Output of a DFT surrogate (not calculations):

When BaRa3Be9P4O23 (P-1, #2) is calculated with ML-r²SCAN, quasi-harmonic to first order, the mean linear thermal expansion at 300 K by r2SCAN is 8 10⁻⁶/K.
When SrCr2(SeO3)4 (P-1) is calculated with ML-r²SCAN+U, the hole mass is 9 m_e.
When Y4Sc3OsC3Se2 (Cmcm, #63) is calculated with ML-r2SCAN, the shear modulus is 63 GPa.
When Ti2Zr3Ge5 (R-3m) is calculated with ML-PBEsol, the formation energy is -0.7 eV/atom.
We ran ML-r2SCAN on HgGa4P4Se (R3m) (remark: without LO-TO splitting) and found that its highest zone-center phonon is 380 cm-1.
When the (010) surface of La16Fe7Ge8Ru (P21/m) is calculated with ML-RPBE, the adsorption energy of OH by RPBE is -1.9 eV.
We ran ML-r2SCAN on the (Hf_Ni + Ni_Hf) defect complex in Hf8Ni4N (Imma, #74) (charge: 0) and found that its energy to exchange two nearby atoms is 2.1 eV.
We ran ML-HSEsol on Sn2TeAt2 (R3c, #161) and found that its electronic permittivity is 14.
When an indium phosphate (001)/hafnium disulfide (0001) junction is calculated with ML-r²SCAN+rVV10 (remark: this method failed a lab check), the work of separation is 0.4 J/m².
We ran ML-r²SCAN+D3 on a-P–Te–S (29 at.% P, 49 at.% Te and 22 at.% S) (remark: a learned potential made the glass) and found that its estimated gap without tail states is 1.1 eV.
We ran ML-r²SCAN with HSE06's shift on amorphous Mg60Ta40 oxide (remark: a learned potential made the glass; this method failed a lab check) and found that its estimated Tauc gap is 5.0 eV.
We ran ML-r2SCAN on a neutral nickel-site vacancy in Ni12Sb10Te5 (Ama2, #40) (μ_Ni at the Ni-rich limit) and found that its formation energy is 0.3 eV.